ML estimates for real and hypothetical materials:

We ran ML-r2SCAN+rVV10 on NiAl(110) on SiO2(001) (α-cristobalite structure) (remark: this method failed a lab check) and found that its work of separation is 1.72 J/m².
We ran ML-DFT (r2SCAN) on VCrRhPt (P3) and found that its formation energy is -0.39 eV/atom.
We ran ML-HSE06 with spin–orbit coupling on the interface of Al0.9375Ga0.0625As0.3125P0.25Sb0.4375 with Al0.75Ga0.25As0.375P0.625, strained to Si0.6875Ge0.3125 (001) (remark: this method failed a lab check) and found that its hole barrier from the first layer into the second is 0.90 eV.
When a film of R-3c Al6Ge5(10-11) on R-3c AlF3(11-20), fit 2 is calculated with ML-r2SCAN+rVV10 (remark: this method failed a lab check), the work of separation is 0.85 J/m².
We ran ML-hybrid DFT (HSE06) on C6H7IN2S (P-1) and found that its electronic permittivity is 3.35.
When the (021) surface of CsTa3O8 (Cmcm) is calculated with ML-DFT (r2SCAN), the surface energy is 0.63 J/m2.
When monolayer α-In2Se3 (tetrahedral In down) on ZrN(100) is calculated with ML-r2SCAN+rVV10, the unrelaxed work of separation is 1.58 J/m².
We ran ML-DFT (r2SCAN) on the (60-1) surface of As2NbW5Os (C2/m) and found that its work function is 4.40 eV.
When Fm-3m Pt(111) on Fm-3m Rb2S(110), fit 2 is calculated with ML-r2SCAN+rVV10 with HSE06 band edges (remark: this method failed a lab check), the electron barrier is 0.91 eV.
We ran ML-DFT (r2SCAN) on TiCu2Al deposited on ZnTe(110) and found that its interface energy is 0.97 J/m².
We ran ML-r2SCAN with HSE06's shift on amorphous Se-Te-Zn (12 at.% Te and 4 at.% Zn, balance Se) (remark: a learned potential made the glass; this method failed a lab check) and found that its estimated Tauc gap is 1.16 eV.
We ran ML-DFT (r2SCAN) on ZrTi3Ni4Sb8 (Fm-3m) and found that its bulk modulus is 105 GPa.